| compound | symmetry | theory | shear modulus G [GPa] |
|---|---|---|---|
| Ag2Mg13 | P-1 | ML-r2SCAN meta-GGA | 22.7 |
| ZrThBa₂O₆ | No. 12 | ML-r2SCAN meta-GGA | 57 |
| SrLi₂Sb₂O₇ | No. 63 | ML-r2SCAN meta-GGA | 77 |
| BiCr₃S₃Br₆ | No. 112 | ML-r2SCAN+rVV10 | 14.4 |
| HfCu₃O₄ | No. 12 | ML-r2SCAN+U | 30.8 |
| La2Sc3CoBi2C3 | C2/m | ML-r2SCAN+rVV10 | 44.6 |
| Ni2ThGe2 | I4/mmm | ML-r2SCAN meta-GGA | 63 |
| In₂Zn₃Ti₄Rb₁₈O₂₄ | No. 2 | ML-r2SCAN+rVV10 | 16.5 |
| Bi₂Hf₃Te₂ | No. 129 | ML-r2SCAN+rVV10 | 25.8 |
| Fe2NiBe2Al | P4/mmm | ML-r2SCAN meta-GGA | 93 |
| Bi₂HfSc | No. 194 | ML-r2SCAN meta-GGA | 39.0 |
| SrCdN2 | P2/m | ML-r2SCAN+rVV10 | 35.7 |
| In₂PdBa₃ | No. 15 | ML-r2SCAN meta-GGA | 9.3 |
| Mo₃O₆H₂ | No. 14 | ML-r2SCAN+U | 65 |
| Cu₃Zn₃Ti₂₈C₈ | No. 147 | ML-DFT (PBEsol) | 67 |
| MoO₅As | No. 85 | ML-r2SCAN+U | 47.2 |